Estimated by a model fitted to DFT

the CaZrO3(010) (Pnma)/Cu2SnS3(010) (Cc) interface was studied in estimated r²SCAN+rVV10, where its work of separation per unit area equals 1.07 J/m².

the Dy(10-10) (P6_3/mmc)/ScPt(110) (Pm-3m) interface was studied in estimated r²SCAN+rVV10, where its work of separation per unit area equals 2.48 J/m².

Within estimated r²SCAN+rVV10, the PbI2(0001) (P6_3mc) [4H polytype]/NaCl(110) (Fm-3m) interface is found to have a work of separation per unit area of 0.21 J/m².

the Ni3S2(10-11) (R32)/Sr3Ti2O7(001) (I4/mmm) interface was studied in estimated r²SCAN+rVV10 (remark: this method failed a lab check: work of separation), where its work of separation per unit area equals 1.12 J/m².

the Dy(10-10) (P6_3/mmc)/VTc(110) (Pm-3m) interface was studied in estimated r²SCAN+rVV10, where its work of separation per unit area equals 3.37 J/m².

the Co2FeAl(110) (Fm-3m)/Bi2MgO6(110) (P4_2/mnm) interface was studied in estimated r²SCAN+rVV10 (remark: this method failed a lab check: work of separation), where its work of separation per unit area equals 4.94 J/m².

the Ti(0001)/aluminium diboride-structured MgB2(10−11) interface was studied in estimated r²SCAN+rVV10 (remark: this method has passed no lab check, and failed one on pairs that react), where its interface separation energy equals 3.98 J/m².

the NbN(10-10) (P-6m2)/La2O2S(0001) (P-3m1) interface was studied in estimated r²SCAN+rVV10 (remark: this method failed a lab check: work of separation), where its work of separation per unit area equals 0.83 J/m².

Within estimated r²SCAN+rVV10, the TiTc(100) (Pm-3m)/AgCl(100) (Fm-3m) interface (remark: this method failed a lab check: work of separation) is found to have a work of separation per unit area of 2.07 J/m².

Within estimated r²SCAN+rVV10, the Cu(111)/MgB-ended aluminium diboride-structured MgB2(10−14) interface (remark: this method has passed no lab check, and failed one on pairs that react) is found to have an interface separation energy of 2.58 J/m².

Within estimated r²SCAN+rVV10, the Ni(110) (Fm-3m)/BiO2(100) (C2/c) interface (remark: this method failed a lab check: work of separation) is found to have a work of separation per unit area of 1.71 J/m².

Within estimated r²SCAN+rVV10, the LiPb(01-12) (R-3m)/TaRuSb(110) (F-43m) interface (remark: this method failed a lab check: work of separation) is found to have a work of separation per unit area of 1.76 J/m².

I4/mmm Ba3In2O6(001) on C2221 BaNb2O6(010) was studied in estimated r²SCAN+rVV10, where its work of separation per unit area equals 0.52 J/m².

Fm-3m NbN(100) on P63/mmc Be(0001) was studied in estimated r²SCAN+rVV10, where its work of separation per unit area equals 2.12 J/m².

Within estimated r²SCAN+rVV10, the ZrW2(110) (Fd-3m)/CuBr(100) (F-43m) interface (remark: this method failed a lab check: work of separation) is found to have a work of separation per unit area of 2.34 J/m².

Within estimated r²SCAN+rVV10, P3121 AlAsO4(10-12) on Fd-3m C(110) is found to have a work of separation per unit area of 2 J/m².

Within estimated r²SCAN+rVV10, the HfO2(101) (P4_2/nmc)/Bi2Se3(0001) (R-3m) interface is found to have a work of separation per unit area of 0.29 J/m².

Within estimated r²SCAN+rVV10, the TaN(10-10) (P-62m)/LaScO3(001) (Pnma) interface (remark: this method failed a lab check: work of separation) is found to have a work of separation per unit area of 2.37 J/m².

the CuSe2(010) (Pnnm)/WP2(010) (Cmc2_1) interface was studied in estimated r²SCAN+rVV10, where its work of separation per unit area equals 1.11 J/m².

Within estimated r²SCAN+rVV10, the YGe3(010) (Cmcm)/Bi3Se4(0001) (R-3m) interface is found to have a work of separation per unit area of 2.14 J/m².

the Ba3SnO(110) (Pm-3m)/ZrW2(110) (Fd-3m) interface was studied in estimated r²SCAN+rVV10, where its work of separation per unit area equals 1.82 J/m².

Within estimated r²SCAN+rVV10, Fm-3m NaF(100) on Pmc21 ScAlN2(010) [wurtzite (10-10)] is found to have a work of separation per unit area of 1.09 J/m².

Within estimated r²SCAN+rVV10, the Sn(100) (I4_1/amd)/Ta3B2(110) (P4/mbm) interface is found to have a work of separation per unit area of 3.26 J/m².

the FeRh(110) (Pm-3m)/InAs(110) (F-43m) interface was studied in estimated r²SCAN+rVV10 (remark: this method failed a lab check: work of separation), where its work of separation per unit area equals 2.01 J/m².

the ZrSiSe(001) (P4/nmm)/HfZrO4(001) (P-1) [baddeleyite (001)] interface was studied in estimated r²SCAN+rVV10 (remark: this method failed a lab check: work of separation), where its work of separation per unit area equals 1.29 J/m².

the TiN(100) (Fm-3m)/Ti6Ge5(110) (Ibam) interface was studied in estimated r²SCAN+rVV10, where its work of separation per unit area equals 1.81 J/m².

the Ti2GaC(0001) (P6_3/mmc)/W2C(010) (Pbcn) interface was studied in estimated r²SCAN+rVV10, where its work of separation per unit area equals 5.16 J/m².

the ThRh3(110) (Pm-3m)/ThOS(001) (P4/nmm) interface was studied in estimated r²SCAN+rVV10 (remark: this method failed a lab check: work of separation), where its work of separation per unit area equals 2.23 J/m².

the CaF2(111) (Fm-3m)/RbF(100) (Fm-3m) interface was studied in estimated r²SCAN+rVV10, where its work of separation per unit area equals 0.26 J/m².

the Nb2AlC(0001) (P6_3/mmc)/Ti3O(10-10) (P-31c) interface was studied in estimated r²SCAN+rVV10, where its work of separation per unit area equals 4.09 J/m².

Within estimated r²SCAN+rVV10, the Ag(110) (Fm-3m)/LaPt2(110) (Fd-3m) interface is found to have a work of separation per unit area of 2.12 J/m².

I4/mmm Na2HgO2(001) on I-42d ZnSnSb2(100) was studied in estimated r²SCAN+rVV10, where its work of separation per unit area equals 0.19 J/m².